formula	space group	case	method	remark	result
Ga1 N4 Sb1 Sr2	Pmn21, no. 31	calculated at 300 K	ML-DFT (r2SCAN)	-	isotopically pure lattice thermal conductivity 7.3 W/(m K)
VRh3(110) deposited on CdSnP2(110)	-	-	ML-r2SCAN+rVV10 with HSE06 band edges	this method failed a lab check	Schottky barrier height for electrons 0.45 eV